Rough figures, taken from calculations and perturbed at random.

[approximate r²SCAN] The top of the highest hop in which the guest moves for the hafnium–vacancy pair moving on the aluminum sublattice in θ-aluminium oxide (doubly negative) is 1.60 eV.
With the approximate HSE functional, the top of the highest hop in which the guest moves for the indium–vacancy pair moving on the zinc sublattice in zinc-blende ZnS (singly negative) works out to about 1.50 eV.
If you need the top of the highest hop in which the guest moves for the magnesium–vacancy pair moving on the gallium sublattice in zinc-blende gallium(III) phosphide (net charge -4) (remark: The guest and the vacancy have formal charges of one sign, so they may repel, and be kept together only by the definition; In r2SCAN a form with the empty site further from the guest, or the host further rearranged, lies up to 0.3 eV below the lowest compact form; The r2SCAN search in 216 sites also met a path whose top is at only about 1.8 eV), approximate r²SCAN gives about 0.50 eV.
The approximate r²SCAN number for the top of the highest hop in which the guest moves of the chromium–vacancy pair moving on the titanium sublattice in rock-salt titanium monocarbide (remark: The search reached its limit of time before it had tried every likely hop, so a lower path is likelier than usual; The C atoms round a vacancy of Ti can bond to each other in many ways, of which a search meets only some) is 6.5 eV.
The short answer is that the approximate r²SCAN top of the highest hop in which the guest moves for Ta migration by the vacancy mechanism in Rh (Fm-3m, fcc, on Rh's site, paired with a vacancy of Rh) is about 1.7 eV.
Using approximate r²SCAN, we find that the top of the highest hop in which the guest moves for the beryllium–vacancy pair moving on the boron sublattice in zinc-blende boron arsenide (net charge -4) (remark: The guest and the vacancy have formal charges of one sign, so they may repel, and be kept together only by the definition; In r2SCAN a form with the empty site further from the guest, or the host further rearranged, lies up to 0.3 eV below the lowest compact form; The r2SCAN search in 216 sites also met a path whose top is at only about 3.1 eV) is about 2.0 eV.
Density functional theory with approximate r²SCAN puts the top of the highest hop in which the guest moves for Ru migration by the vacancy mechanism in W (Im-3m, bcc, on W's site, paired with a vacancy of W) at 1.77 eV.
The entry for the zirconium–vacancy pair moving on the aluminum sublattice in corundum aluminium oxide (doubly negative) records the approximate r²SCAN top of the highest hop in which the guest moves as 2.33 eV.
If you need the top of the highest hop in which the guest moves for the lanthanum–vacancy pair moving on the zirconium sublattice in monoclinic zirconium oxide (net charge -5), approximate r²SCAN gives about 2.6 eV.
Note on the germanium–vacancy pair moving on the silicon sublattice in fluorite-type nickel disilicide: top of the highest hop in which the guest moves with approximate r²SCAN is 1.3 eV.
The approximate HSE functional places the top of the highest hop in which the guest moves for the selenium–vacancy pair moving on the tellurium sublattice in zinc-blende ZnTe (net charge 0) at 1.57 eV.
When the silver–vacancy pair moving on the rhodium sublattice in fcc metallic rhodium is treated with approximate r²SCAN, the top of the highest hop in which the guest moves is about 0.72 eV.
Applied to the nitrogen–vacancy pair moving on the oxygen sublattice in zircon-type ZrSiO$_4$ (singly negative) (remark: At the highest saddle the closed shell isn't the lowest electronic state), approximate r²SCAN gives the top of the highest hop in which the guest moves as 4.07 eV.
With approximate HSE, the top of the highest hop in which the guest moves for the gallium–vacancy pair moving on the boron sublattice in zinc-blende boron arsenide (triply negative) (remark: The r2SCAN search in 216 sites also met a path whose top is at only about 3.4 eV) is 1.1 eV.
What does approximate HSE give for the top of the highest hop in which the guest moves of Zn migration by the vacancy mechanism in Al2O3 (C2/m, θ-phase, on Al's site, paired with a vacancy of Al, charge -4) (remark: The guest and the vacancy have formal charges of one sign, so they may repel, and be kept together only by the definition)? about 1.8 eV.
Approximate r²SCAN | the silicon–vacancy pair moving on the titanium sublattice in rock-salt titanium monocarbide (remark: The C atoms round a vacancy of Ti can bond to each other in many ways, of which a search meets only some) | top of the highest hop in which the guest moves | 5.16 eV
Density functional theory with approximate r²SCAN puts the top of the highest hop in which the guest moves for Te migration by the vacancy mechanism in AlAs (F-43m, zinc-blende, on As's site, paired with a vacancy of As, charge 0) at about 1.68 eV.
